Estimates, from a fitted model

# ML-estimated thermal conductivity κ [W m⁻¹ K⁻¹]; ML-estimated bulk modulus [GPa]; ML-estimated highest optical phonon frequency [cm^-1]
monoclinic Ba3AlSb3 (barium aluminum antimonide) (space group P21/c): 0.87 30.6 260
Y6SbCd23: 21.1 62 170
BaK3Y2FeSe7: 0.95 32.1 250
RbSrF3 (space group Pm-3m): 2.33 42.7 320
Co0.999Tm0.001NbO4 (cobalt thulium niobium oxide): 3.43 179 880
Cu2Sn (space group Pn-3m): 91 103 220
tetragonal LaSeI (space group P4/nmm): 0.98 35.8 190
KH4O2Br3: 0.80 12.2 2500
LaZnSi4 (lanthanum zinc silicide): 18.4 84 400
Na4TiO4: 2.43 57 730
Pb0.91Ge0.09S: 0.98 44.6 140
Ti2B2O7: 6.7 108 1400
BaHf0.89Ti0.11O3 (barium hafnium titanium oxide): 4.75 159 700
Ca3AlH9 (calcium aluminum hydride): 3.90 46.3 1700
Co2O3 (cobalt oxide): 17.2 236 670
Dy3Sc2Se7 (dysprosium scandium selenide): 1.08 73 250